ML-r2SCAN+rVV10 on a learned potential's paths predicts that S migration by the vacancy mechanism in LiCuTa2S4 in P21/m (charge: -2, path: the easiest) has a migration barrier of 1.69 eV. ML-r²SCAN gives MoAu5P4 in No. 11 a resistivity at 300 K of 65 μΩ cm. ML-r2SCAN+rVV10 with HSE06 band edges gives the Ti (0001)–BaO (001) interface an electron barrier of -0.13 eV. ML-HSE06 gives PrDy2NbO7 in No. 5 an electronic permittivity of 4.01.